# Approximate values from a learned model for known or invented materials

ML-r2SCAN predicts that scandium in titanium at 800 K has a free energy of grain boundary segregation of -0.1 eV.

ML-r2SCAN with HSE06 band edges gives Zn at the B position in c-BN (at the chemical potential limit most favorable to the defect) (remark: further charges may be stable) an E_form (E_F at midgap) of 4.8 eV.

ML-r2SCAN+rVV10 with HSE06 band edges predicts that Ta(110) on LiGaO2(100) (β-NaFeO2 structure) has a φ_Bn of 0.9 eV.

ML-r2SCAN predicts that Zr6In3Ga3P2O4 (R3m) has a shear modulus of elasticity of 51 GPa.

ML-r2SCAN predicts that the (1 1 1) surface of YMo3O6 (Ia-3) (from the bulk band edges) has an ionization potential (IP) of 4.6 eV.

ML-r2SCAN+rVV10 gives Si28Ba3.8Ge2.8O65.4 glass (remark: a learned potential made the glass) a mass density of 2.8 g/cm^3.

ML-r2SCAN+rVV10 gives RbMgInS3 (Cm) a m_h* of 1.6 mₑ.

ML-r2SCAN+rVV10 predicts that HfS2F2 (P-1) (temp. 300 K) has an isotopically pure lattice thermal conductivity of 6 W/(m K).